ML estimates for real and hypothetical materials (not simulated directly).

Compound	Symmetry	Case	Functional	Remark	Transition level above valence band (+1/0) [eV]
CdZn3Be3MgS8	P-3, trigonal	sulfur-on-cadmium antisite defect	ML-r2SCAN+rVV10 with HSE06 band edges	further charges may be stable	0.85
Au2P7	C2/m, monoclinic	vacant phosphorus site	ML-HSE06	further charges may be stable	0.20
Al2AuMgLiO5	P2_1/m, monoclinic	vacant oxygen site	ML-HSE06	further charges may be stable	0.82
AlMnSi	I4mm, tetragonal	substitutional bismuth on the silicon site	ML-r2SCAN with HSE06 band edges	further charges may be stable	1.51
TaAg3S4	P-43m, cubic	tantalum-on-silver antisite defect	ML-r2SCAN+rVV10 with HSE06 band edges	further charges may be stable	0.96
Al3GaN4	P-43m, cubic	substitutional silicon on the gallium site	ML-r2SCAN with HSE06 band edges	further charges may be stable	4.58
Be2SrN2	I4/mcm, tetragonal	substitutional oxygen on the nitrogen site	ML-r2SCAN with HSE06 band edges	further charges may be stable	3.08
zircon (ZrSiO4)	-	substitutional bromine on the oxygen site	ML-r2SCAN with HSE06 band edges	further charges may be stable	5.22
orthorhombic dicalcium germanide	-	substitutional copper on the germanium site	ML-r2SCAN with HSE06 band edges	further charges may be stable	0.14
Sc2Ge9Te4S19	P3m1, trigonal	substitutional phosphorus on the sulfur site	ML-HSE06	further charges may be stable	0.31
HgMgSe2	P-4m2, tetragonal	substitutional aluminum on the magnesium site	ML-r2SCAN+rVV10 with HSE06 band edges	further charges may be stable	1.50
Ca2AlGeP	P21/m	Se on P's site	ML-HSE06	further charges may be stable	0.60